orthorhombic Tb3BO7 (Amm2) / ML-r2SCAN and HSE06 / size of hydrostatic d 1.8 pC/N
monoclinic Cs2TlBiSe3 (Cm) / ML-r2SCAN meta-GGA / size of hydrostatic d 6.4 pC/N
orthorhombic Sr2BiVO6 (Cmc2_1) / ML-r2SCAN meta-GGA / size of hydrostatic d 1.8 pC/N
trigonal YMg2Sc3SeN2O4 (P3m1) / ML-r2SCAN meta-GGA / size of hydrostatic d 2.1 pC/N
Ca2SbN3 (Cmc21) / ML-r2SCAN meta-GGA / size of hydrostatic d 8.5 pC/N
CsCu2TaSe4 (Ama2) / ML-r2SCAN+rVV10 and r2SCAN / size of hydrostatic d 1.0 pC/N
tetragonal Ag2GaBiTe4 (I-4) / ML-r2SCAN meta-GGA / size of hydrostatic d 0.1 pC/N
orthorhombic BaBi5O7F3 (Cmc2_1) / ML-r2SCAN meta-GGA / size of hydrostatic d 9.4 pC/N
tetragonal AgHg2AlS4 (I-42m) / ML-r2SCAN meta-GGA / size of hydrostatic d 0.0 pC/N
SbB2O7 (P21) / ML-r2SCAN+U and HSE06 / size of hydrostatic d 2.9 pC/N
orthorhombic Ra2Al6V2PdO18 (P2_12_12_1) / ML-r2SCAN meta-GGA / size of hydrostatic d 0.2 pC/N
tetragonal AgZn2TaSe4 (P-42m) / ML-r2SCAN+rVV10 and r2SCAN / size of hydrostatic d 0.0 pC/N
trigonal Sc6ZnGe2S14 (P3) / ML-r2SCAN meta-GGA / size of hydrostatic d 10.1 pC/N
tetragonal ZnSe2S (P-42_1m) / ML-r2SCAN+rVV10 and r2SCAN / size of hydrostatic d 0.3 pC/N
La2WO6 (P321) / ML-r2SCAN meta-GGA / size of hydrostatic d 0.0 pC/N
monoclinic SrYAl3O7 (P2_1) / ML-r2SCAN meta-GGA / size of hydrostatic d 2.2 pC/N
triclinic SrNa2GeSeS3 (P1) / ML-r2SCAN meta-GGA / size of hydrostatic d 2.6 pC/N
monoclinic La4In4O11 (Pm) / ML-r2SCAN and PBEsol / size of hydrostatic d 2.3 pC/N
Cs2B3ON3 (P321) / ML-r2SCAN meta-GGA / size of hydrostatic d 0.0 pC/N
orthorhombic PdBr4 (Fdd2) / ML-r2SCAN and HSE06 / size of hydrostatic d 6.0 pC/N
cubic La2InGa3As14 (P-43m) / ML-r2SCAN meta-GGA / size of hydrostatic d 0.1 pC/N
orthorhombic LaZn2VN4 (Pmn2_1) / ML-r2SCAN meta-GGA / size of hydrostatic d 0.9 pC/N
Mg4CdTe5 (P3m1) / ML-r2SCAN meta-GGA / size of hydrostatic d 0.5 pC/N
trigonal SrMnWO6 (P312) / ML-r2SCAN+U and HSE06 / size of hydrostatic d 0.1 pC/N
monoclinic Li3VO2(SO4)2 (P2_1) / ML-r2SCAN meta-GGA / size of hydrostatic d 3.0 pC/N
Sr3Al2O6 (R3c) / ML-r2SCAN and HSE06 / size of hydrostatic d 1.3 pC/N
BaLaNiRuO6 (I-4) / ML-r2SCAN+U and HSE06 / size of hydrostatic d 0.3 pC/N
orthorhombic Ba2MgSbAs (Cmc2_1) / ML-r2SCAN+rVV10 and r2SCAN / size of hydrostatic d 2.0 pC/N
SbCuPtS3 (P212121) / ML-r2SCAN meta-GGA / size of hydrostatic d 0.2 pC/N
orthorhombic Zr2Ga2Te2CSe3 (Pna2_1) / ML-r2SCAN meta-GGA / size of hydrostatic d 3.8 pC/N
tetragonal Sm2BeGa2O7 (P-42_1m) / ML-r2SCAN meta-GGA / size of hydrostatic d 0.0 pC/N
monoclinic CaYSb4 (Pc) / ML-r2SCAN+rVV10 and r2SCAN / size of hydrostatic d 4.3 pC/N